K<sub>2</sub>Y<sub>4</sub>Cu<sub>4</sub>S<sub>9</sub> (space group P-1) by ML-DFT-r2SCAN → universal anisotropy index 0.30
La<sub>2</sub>AuGe (space group P4/mmm) by ML-DFT-r2SCAN → universal anisotropy index 0.36
Sr<sub>2</sub>AlTe<sub>4</sub> (space group P2<sub>1</sub>/m) by ML-r2SCAN+rVV10 → universal anisotropy index 1.09
Ga<sub>2</sub>BiAs (space group R3m) by ML-r2SCAN+rVV10 → universal anisotropy index 0.49